ML estimates for known or invented materials

Calculations on the ZrVSi/AlP (001) interface with ML-r²SCAN yield a γ_int of 0.27 J m-2. With ML-r²SCAN+U and HSE06, we obtain for Cr3Ge8MoO28 (P-43m) a total (electronic + ionic) dielectric constant of 9.0. With ML-r²SCAN+rVV10, we obtain for cubic MgAg (100) deposited on hexagonal BaAgSb (10-10), fit 2 (remark: this method failed a lab check) an interface separation energy of 1.03 J m-2. With ML-r²SCAN, we obtain for a V3Cr/a-HfSiO4 stack (remark: a learned potential made the glass) an unrelaxed work of adhesion of 2.24 J m-2. Calculations on KLa2ZnP4Pt7 (P2/m) with ML-r²SCAN yield a predicted E_g of 0.00 eV. With ML-r²SCAN+rVV10, we obtain for amorphous Sr–Zr–Ga–O (24.5 at.% Sr, 13.5 at.% Zr, 4.2 at.% Ga and 57.8 at.% O) (remark: a learned potential made the glass) a formation energy of -3.23 eV per atom. With ML-r²SCAN, we obtain for CaCo3B2(11-22) surface (P6/mmm) an electron work function of 3.59 eV. With an ML model of the study of adsorption in HSE06 (starting from r²SCAN's structures), we obtain for the (031) surface of GaO (Pmmn) a DFT-HSE06 adsorption energy of atomic chlorine of -0.40 eV.